crystal; space group; case; method; remark; result
melt-quenched amorphous Al24.5Hf17.7O28.9N28.9; -; -; ML-DFT-r2SCAN; a learned potential made the glass; total dielectric constant (electronic + ionic) 15.7
Ca2BaCsSiAs; #129; Ca(Ba) center; ML-r2SCAN+rVV10 with HSE06 band edges; further charges may be stable; (1+/0) charge transition level above the VBM 0.03 eV
Ni4GePa12; #204; -; ML-DFT-r2SCAN; -; shear modulus of elasticity 45.1 GPa
Mn-Au-Zn compound MnAu4Zn3; #166; (0001)-oriented surface; ML-DFT-r2SCAN; -; work function Φ 4.56 eV
melt-quenched amorphous Ge27.6Al8.7O54.8N8.9; -; -; ML-DFT-r2SCAN; a learned potential made the glass; estimated band gap including tail states 3.01 eV
TaSi; Pm-3m; -; ML-DFT-r2SCAN; -; mean linear CTE at 300 K 10.5 10⁻⁶/K
SrZrV2O8 (strontium zirconium vanadium oxide); #164; -; ML-DFT-r2SCAN; -; ion-clamped dielectric constant 3.67
rutile IrO2(100)/tetragonal CuAlSe2(101) interface; -; -; ML-r2SCAN+rVV10 with HSE06 band edges; this method failed a lab check; Schottky barrier height for electrons 1.64 eV
MgCd4Se5 (magnesium cadmium selenide); #82; Cd vacancy hopping, ion charge: 1, path: the easiest; ML-r2SCAN on a learned potential's paths; -; migration energy barrier 0.86 eV
Sc2InFeSb4 (scandium indium iron antimonide); #85; -; ML-DFT-r2SCAN; -; bare plasma frequency ωpl 2.89 eV
PdBi2/single-layer arsenene; -; -; ML-r2SCAN+rVV10 with HSE06 band edges; this method failed a lab check; Schottky barrier height for electrons 0.50 eV
OsGeTe; #61; In(Te) center; ML-r2SCAN with HSE06 band edges; further charges may be stable; (0/1-) charge transition level above the VBM 0.05 eV
Y-Cu compound Y3Cu4; #63; (130)-oriented surface; ML-DFT-r2SCAN; -; specific surface energy 1.21 J/m^2
RuIr2Ge7 (ruthenium iridium germanide); #139; (112)-oriented surface; ML-RPBE; -; energy of adsorption of CO (GGA-RPBE) -1.42 eV
melt-quenched amorphous Ga24Y18.1O47.5N10.4; -; -; ML-r2SCAN+rVV10; a learned potential made the glass; mass density (ρ) 5.20 g cm⁻³
rhombohedral LaAlO3(0001) covered by rhombohedral ZnPtF6(01-12); -; -; ML-r2SCAN+rVV10 with HSE06 band edges; -; VBM of the film relative to the substrate -1.38 eV
delafossite PtCoO2(0001)/orthorhombic CaH2(100) stack; -; -; ML-r2SCAN+rVV10; this method failed a lab check; work of separation per unit area 3.77 J/m^2
monoclinic TaSe3(001)/rhombohedral AlF3(01-12) interface; -; -; ML-r2SCAN+rVV10 with HSE06 band edges; this method failed a lab check; Schottky barrier height for electrons 2.74 eV
C10H12F2O2S; #4; -; ML-r2SCAN+rVV10; -; me* 5.9 m_0
Al(111) on Sr2TiO4(001) (K2NiF4 structure); -; -; ML-r2SCAN+rVV10; this method failed a lab check; interface separation energy 1.10 J/m^2
SrH2Te2O8; #14; -; ML-DFT-r2SCAN; -; me* 0.57 m_0
CdAg2SiSe3S; #8; C(Se) center; ML-r2SCAN+rVV10 with HSE06 band edges; further charges may be stable; (0/1-) charge transition level above the VBM 0.61 eV
Zn0.4375Cd0.5625Se0.75Te0.25/InAs1−xPx (x = 0.625) heterojunction on InP(001); -; -; ML-HSE06 + SOC; this method failed a lab check; CBM of the second layer relative to the first layer -0.20 eV
LaAlO3/CaZrO3 heterojunction on GdScO3(001); -; -; an ML model of a dielectric-dependent hybrid + SOC; this method failed a lab check; VBM of the first layer relative to the second layer 0.53 eV